interface of InAs0.9375Sb0.0625 with Al0.0625Ga0.9375Sb grown on In0.375Al0.4375Ga0.1875Sb(001) | ML-HSE06+SOC (remark: this method failed a lab check) | CBO (Al0.0625Ga0.9375Sb relative to InAs0.9375Sb0.0625): 0.78 eV
amorphous Ge44Si10Te14Se15S17 | ML-HSE (remark: a learned potential made the glass) | predicted E_gap (excl. tail states): 1.68 eV
Ba8BPt4 in Cm | ML-r²SCAN | formation energy per atom: -0.57 eV/atom
antimony (Sb) in R-3m, Mn as a dilute alloying solute | ML-r2SCAN+rVV10 | impurity solution energy relative to its pure element: 0.63 eV
amorphous Hf71Ga6Ge23 | ML-r2SCAN+rVV10 (remark: a learned potential made the glass) | formation energy: -0.35 eV/atom
amorphous In4Ge48As14Se34 | ML-r2SCAN+rVV10 (remark: a learned potential made the glass) | Young's modulus: 40.8 GPa
TiZn3 contact to zinc telluride (110) | ML-r²SCAN | interface energy: 0.79 J m-2
K3Bi3Ti4V2O18 in P2 | ML-r2SCAN, with HSE06's ε∞ | ε(0): 21.7
interface of In0.3125Al0.6875As0.5Sb0.5 with ZnS0.0625Te0.9375 grown on InAs(001) | ML-HSE06+SOC (remark: this method failed a lab check) | CBO (ZnS0.0625Te0.9375 relative to In0.3125Al0.6875As0.5Sb0.5): 0.30 eV
Ti6Pd5Sn in Immm, (001) surface | ML-r²SCAN | γ_surf: 1.62 J m-2
YO1.09N0.27/Ga2AsP interface | ML-r2SCAN with hybrid band edges (remark: a learned potential made the glass; this method failed a lab check) | CBO (barrier for electrons): 0.95 eV
strontium arsenide SrAs2 in P2_1/c, (001) face, from the bulk band edges | ML-r²SCAN | ionization potential (IP): 3.57 eV